Surrogate-model predictions for materials that may not exist (not calculations).

Compound  Method  Remark  Density [g/cm³]
amorphous Zr55Y36Cu9 oxide  ML-r²SCAN+rVV10  a learned potential made the glass  5.43